Estimated by a model fitted to DFT

2H-WS2 in P63/mmc, Sr at a W site paired with Ta in place of one W atom by ML-HSE06 (remark: shallow levels aren't counted) → thermodynamic charge transition level (-1/-2) from the valence band 0.95 eV
bulk hexagonal BN, one F atom in place of a host N atom as a nearest neighbour of the Zn-on-B substitution by estimated HSE06 → binding energy of the pair in charge state -1 2.11 eV